Approximate values: calculated results with some random noise added.

Modelling As in place of Ge or Si at the interface of Si0.5Ge0.5 on Si(110) (0.6×10¹⁴ per cm²) (remark: the alloy is an ordered stand-in) with approximate r2SCAN, one finds that the segregation energy (from the interior of Si0.5Ge0.5) is 0.1 eV.
Here the metastable transition level above valence band (-1/-2) for the Al–Al complex (Al_Hf–Al_Hf) in ferroelectric orthorhombic HfO2 is given by approximate HSE06 as about 1.1 eV.
For the N–In complex (N_O–In_Sn) in rutile SnO2 (remark: at or just beyond a band edge in HSE06), approximate r2SCAN gives the transition level above valence band (-1/-2) as 2.48 eV.
For a vacancy of C next to a vacancy of C in 4H-SiC (P63mc), the approximate HSE06 transition level below conduction band (0/-1) is 0.85 eV.
Turning to a gallium arsenide (110)/KDyS2 (10-14) junction (remark: 4f levels left out), the approximate r²SCAN+rVV10 with HSE06 band edges valence offset (film less substrate) amounts to about 1.54 eV.
Based on approximate r2SCAN, the transition level above valence band (0/-1) for the Ta–Sc complex (Ta_Hf–Sc_Hf) in HfZrO4 (Pc, alloy with ordered site occupancy) is estimated at 4.0 eV.
System: Cr interstitial migration in zinc blende AlAs (charge state +1, unpaired electrons: 5); functional: approximate HSE06; migration barrier (in all three dimensions): 0.4 eV.
Modelling the Sb dopant occupying Si site 1 in layer 4 of an amorphous Ti0.33(Si,Ge)0.67 contact to Si0.5Ge0.5 (1 Ge and 3 Si nearest neighbors, sample 4) with approximate r²SCAN (VASP, relaxed, force limit: 0.015, k points: 4, spin orbit: False), one finds that the segregation energy from the bulk is about -0.1 eV.
Using approximate r²SCAN+rVV10 with HSE06 band edges, we find that the hole barrier from the lower sheet into the upper for monolayer molybdenum disulfide stacked on monolayer MgPSe3 (remark: this method failed a lab check: barrier for holes) is -0.5 eV.
With the approximate HSE06 functional, the transition level above valence band (+5/+3) for the Mg–C complex (Mg_Al–C_O) in α-Al2O3 (R-3c) (remark: C_O–Mg_Al(+5) may not be converged; the host may rearrange around C_O–Mg_Al(+3)) works out to 1.30 eV.
Using approximate r2SCAN, we find that the transition level above valence band (+2/+1) for F at an interstitial site next to vanadium on the Si site in 4H-SiC is 0.7 eV.
For the Mg–Mg complex (Mg_Ti–Mg_Ti) in tetragonal SrTiO3 (I4/mcm) (remark: sensitive to the host's soft mode; the perfect host can distort, which the reference lacks), the approximate HSE06 metastable transition level above valence band (-3/-4) is about 1.1 eV.
Property: conduction offset (film less substrate); system: a CaMg2As2 (10-11)/cadmium silicon arsenide (110) junction; approximate r²SCAN+rVV10 with HSE06 band edges value: about 0.8 eV.
Approximate HSE06 | the vacancy–As complex (V_B–As_B) in c-BAs | binding energy (positive if they attract) (between neutral defects) | about 2.85 eV
We report the approximate HSE06 segregation energy (from the interior of GaAs) for the hydrogen interstitial at the interface between In0.5Ga0.5P and the GaAs(001) substrate (at a coverage of 1.56 × 10¹⁴ atoms cm⁻²) as about -0.23 eV.
Estimated binding energy (positive if they attract) (C_B(+1) + H_i(0) → C_B–H_i(+1)) for C on B's site next to interstitial H in BN (F-43m) (approximate HSE06): about 1.71 eV.
As for an interstitial Cl atom at the Si0.5Ge0.5-on-Ge(001) interface (at a coverage of 0.78 × 10¹⁴ atoms cm⁻²) (remark: the alloy is an ordered stand-in), the segregation energy (from the interior of Si0.5Ge0.5) with approximate r2SCAN comes out at 0.22 eV.
The approximate HSE06 number for the binding energy (positive if they attract) (between neutral defects) of B on Ga's site next to Ge on Ga's site in wurtzite GaN (P63mc) is 0.3 eV.
